ML estimates for possibly hypothetical materials (not calculations)

[ML-r²SCAN] Ni11Ag6Si (#147), (0001)-oriented surface: adsorption energy of OOH by r2SCAN = 4.11 eV
[ML-RPBE] TlAg2Se2 (#139), (100)-oriented surface: adsorption energy of O by RPBE = 2.10 eV
[an ML model of the study of adsorption in HSE06 (starting from r²SCAN's structures)] BaNi2In3 (#63), (010)-oriented surface: adsorption energy of H by HSE06 = -0.58 eV
[ML-r²SCAN] Pd8Hf27N24 (#155), (0001)-oriented surface: adsorption energy of CO by r2SCAN = -1.16 eV